# Surrogate-model predictions for possibly hypothetical materials (not simulated directly)

[ML-DFT-r2SCAN] Sr7CuRu8F48 (P1): predicted electronic band gap = 0.44 eV
[ML-r²SCAN+U] KCr3CuRe6O26 (Pmn21): me* = 6.0 m_e
[ML-r²SCAN+rVV10] amorphous Zr65Sr17Y9Sc9 oxide (remark: a learned potential made the glass): formation energy = -3.66 eV/atom
[ML-DFT-r2SCAN] C14H21NO3 (P21, monoclinic): high-frequency dielectric constant ε∞ (r2SCAN) = 2.51